Machine-learning estimates, not calculations

formula, symmetry, system, theory, remark, result
monoclinic HfO₂, -, defect pair of N on the O site and Na on the Hf site, ML-predicted hybrid DFT (HSE06), shallow levels aren't counted, ε(+3/+2) − Ev 1.1 eV
hexagonal GaN, -, defect pair of C on the Ga site and W on the Ga site, estimated hybrid DFT (HSE06), shallow levels aren't counted, ε(+3/+2) − Ev 1.51 eV
θ-Al2O3, C2/m, F on O's site next to Re on Al's site, surrogate hybrid DFT (HSE06), shallow levels aren't counted, acceptor ionization energy (0/−1) 5.97 eV
α-quartz SiO2, P3221, Ba on Si's site next to interstitial O, estimated hybrid DFT (HSE06), shallow levels aren't counted, ε(+2/+1) − Ev 0.99 eV
4H-SiC, "P6₃mc, No. 186", defect pair of Bi on the C site and Cl on the C site, estimated hybrid DFT (HSE06), shallow levels aren't counted, ε(+4/+3) − Ev 1.32 eV
monoclinic ZrO₂, -, defect pair of Ta on the Zr site and a Zr self-interstitial, ML-predicted hybrid DFT (HSE06), shallow levels aren't counted, ε(−1/−2) − Ev 5.09 eV